{"compound": "ScCoNiGa", "space_group": "F-43m, No. 216", "method": "ML-DFT (r2SCAN)", "predicted bandgap energy [eV]": 0.0}